| formula | space group | case | method | remark | (1-/0) level relative to the valence band maximum [eV] |
|---|---|---|---|---|---|
| CdTe | P63mc | Sb on Te's site | ML-HSE | further charges may be stable | 0.40 |
| As2S3 | P21/c | S vacancy | ML-HSE | further charges may be stable | 2.40 |
| Ga2Te3 | I41md | Mg on Ga's site | ML-r²SCAN+rVV10 with HSE06 band edges | further charges may be stable | 0.24 |
| Yb4V2O11 | P-1 | V vacancy | ML-r²SCAN with HSE06 band edges | further charges may be stable | 2.00 |
| rhombohedral Ga4AlSb5 | #160 | substitutional tellurium on the gallium site | ML-r²SCAN+rVV10 with HSE06 band edges | further charges may be stable | 0.80 |
| orthorhombic BaGaF5 | #19 | substitutional oxygen on the fluorine site | ML-r²SCAN with HSE06 band edges | further charges may be stable | 3.67 |
| monoclinic barium disulfide (BaS2) | #15 | substitutional nitrogen on the sulfur site | ML-r²SCAN+rVV10 with HSE06 band edges | further charges may be stable | 1.94 |
| triclinic Cu2GeSnSeS3 | #1 | vacant germanium site | ML-HSE | further charges may be stable | 0.05 |
| ThNBr | P4/nmm | Mn on Th's site | ML-HSE | further charges may be stable | 0.32 |
| orthorhombic CdSnF4 | #52 | native fluorine interstitial | ML-HSE | further charges may be stable | 1.08 |
| cubic magnesium difluoride (MgF2) | #225 | substitutional oxygen on the fluorine site | ML-HSE | further charges may be stable | 4.54 |
| orthorhombic BaSi6ON8 | #44 | substitutional aluminum on the silicon site | ML-r²SCAN with HSE06 band edges | further charges may be stable | 0.97 |
| monoclinic Sr2Bi2O5 | #11 | substitutional carbon on the oxygen site | ML-r²SCAN with HSE06 band edges | further charges may be stable | 2.54 |
| monoclinic Ca3In2N4 | #15 | substitutional iridium on the indium site | ML-r²SCAN with HSE06 band edges | further charges may be stable | 1.64 |
| rhombohedral Sb2Te2S | #166 | substitutional fluorine on the sulfur site | ML-HSE | further charges may be stable | 0.45 |
| tetragonal RbCa6HgSb5 | #129 | vacant mercury site | ML-r²SCAN+rVV10 with HSE06 band edges | further charges may be stable | 0.10 |
| triclinic BaGaGe2BO8 | #2 | substitutional lithium on the barium site | ML-DD-RSH-CAM | further charges may be stable | 2.72 |
| monoclinic Be3AlN3 | #14 | beryllium on the aluminum site | ML-r²SCAN with HSE06 band edges | further charges may be stable | 0.93 |
| tetragonal LiMgP | #129 | vacant lithium site | ML-r²SCAN with HSE06 band edges | further charges may be stable | 0.07 |
| rhombohedral barium zirconium borate (BaZr(BO3)2) | #167 | substitutional sodium on the barium site | ML-DD-RSH-CAM | further charges may be stable | 1.95 |
| triclinic K5Na3Mo4O16 | #1 | vacant sodium site | ML-r²SCAN with HSE06 band edges | further charges may be stable | 1.70 |
| CdBeTe2 | I-42d | Be vacancy | ML-r²SCAN with HSE06 band edges | further charges may be stable | 0.42 |
| monoclinic GaAl2N3 | #9 | substitutional germanium on the nitrogen site | ML-r²SCAN with HSE06 band edges | further charges may be stable | 2.81 |
| trigonal CaZn2Sb2 | #164 | native antimony interstitial | ML-HSE | further charges may be stable | 0.11 |
| B3 beryllium telluride | - | substitutional antimony on the tellurium site | ML-HSE | further charges may be stable | 0.60 |
| cubic In3AlSb4 | #215 | substitutional zirconium on the aluminum site | ML-DD-RSH-CAM | further charges may be stable | 1.00 |
| tetragonal La3Ge6N11 | #100 | vacant nitrogen site | ML-r²SCAN with HSE06 band edges | further charges may be stable | 2.69 |
| Sc2Se3 | C2/m | P on Se's site | ML-r²SCAN with HSE06 band edges | further charges may be stable | 0.28 |
| triclinic MgGe2O5 | #2 | substitutional iron on the germanium site | ML-r²SCAN with HSE06 band edges | further charges may be stable | 2.31 |
| trigonal HfZrCd2N4 | #143 | vacant nitrogen site | ML-HSE | further charges may be stable | 2.20 |
| cubic MgCd7Te8 | #216 | substitutional lithium on the cadmium site | ML-HSE | further charges may be stable | 0.07 |
| orthorhombic Bi2TiO5 | #62 | native bismuth interstitial | ML-HSE | further charges may be stable | 2.90 |